Output of a DFT surrogate for known or invented materials:

germanium-arsenic-sulfur glass (32 at.% Ge, 21 at.% As and 47 at.% S) by ML-HSE (remark: a learned potential made the glass) -> estimated gap without tail states 2.21 eV
Si32.1Y6.1O38.3N23.5 glass by ML-r²SCAN (remark: a learned potential made the glass) -> estimated gap with tail states 3.54 eV
gallium-silicon-antimony-selenium glass (21 at.% Ga, 21 at.% Si, 16 at.% Sb and 42 at.% Se) by ML-r²SCAN+D3 (remark: a learned potential made the glass) -> estimated gap without tail states 1.58 eV
Si23.9Al9.9Y1.4O64.8 glass by ML-HSE (remark: a learned potential made the glass) -> estimated gap with tail states 5.92 eV
germanium-arsenic-tellurium-sulfur glass (27 at.% Ge, 12 at.% As, 16 at.% Te and 45 at.% S) by ML-r²SCAN+D3 (remark: a learned potential made the glass) -> estimated gap without tail states 1.59 eV
arsenic-antimony-selenium glass (19 at.% As, 27 at.% Sb and 54 at.% Se) by ML-r²SCAN+D3 (remark: a learned potential made the glass) -> estimated gap without tail states 1.48 eV
germanium-arsenic-selenium glass (25 at.% Ge, 11 at.% As and 64 at.% Se) by ML-r²SCAN+D3 (remark: a learned potential made the glass) -> estimated gap without tail states 1.72 eV
amorphous Al64As36 oxynitride with 34% N by ML-r²SCAN (remark: a learned potential made the glass) -> estimated gap with tail states 2.78 eV
amorphous Al47Te31Sr14Mg8 oxide by ML-r²SCAN (remark: a learned potential made the glass) -> estimated gap with tail states 3.13 eV
Al19.9Si17.8Sr2.8O41.6N17.8 glass by ML-r²SCAN (remark: a learned potential made the glass) -> estimated gap with tail states 3.43 eV
a-(MgO)0.729(Al2O3)0.176(TiO2)0.047(SiO2)0.047 by ML-HSE (remark: a learned potential made the glass) -> estimated gap with tail states 4.67 eV
arsenic-tellurium glass (31 at.% As and 69 at.% Te) by ML-HSE (remark: a learned potential made the glass) -> estimated gap without tail states 1.25 eV
germanium-tellurium glass (58 at.% Ge and 42 at.% Te) by ML-HSE (remark: a learned potential made the glass) -> estimated gap without tail states 1.26 eV
Si23.4Ta8.7Sr2.8O52N13 glass by ML-HSE (remark: a learned potential made the glass) -> estimated gap with tail states 3.75 eV
silicon-selenium-sulfur glass (14 at.% Si, 69 at.% Se and 17 at.% S) by ML-r²SCAN+D3 (remark: a learned potential made the glass) -> estimated gap without tail states 1.91 eV
Si24.3Ta7.7Al3.2O49.3N15.6 glass by ML-r²SCAN (remark: a learned potential made the glass) -> estimated gap with tail states 2.62 eV
La18.5Si17.3Al4.4O41.2N18.5 glass by ML-HSE (remark: a learned potential made the glass) -> estimated gap with tail states 4.12 eV
Si30.9Sr5.5Al2.7O39.5N21.3 glass by ML-r²SCAN (remark: a learned potential made the glass) -> estimated gap with tail states 3.49 eV
amorphous S87La13 oxide by ML-r²SCAN (remark: a learned potential made the glass) -> estimated gap with tail states 4.06 eV
amorphous Sr55Si30Mg15 oxide by ML-r²SCAN (remark: a learned potential made the glass) -> estimated gap with tail states 3.87 eV
a-(SiO2)0.866(Y2O3)0.07(TiO2)0.064 by ML-r²SCAN (remark: a learned potential made the glass) -> estimated gap with tail states 3.75 eV
Si30.8Ta3.8O53.6N11.8 glass by ML-HSE (remark: a learned potential made the glass) -> estimated gap with tail states 3.77 eV
Si19.3Mg12.4Al6.9O61.4 glass by ML-HSE (remark: a learned potential made the glass) -> estimated gap with tail states 5.44 eV
amorphous Ti62Sc38 oxide by ML-HSE (remark: a learned potential made the glass) -> estimated gap with tail states 4.07 eV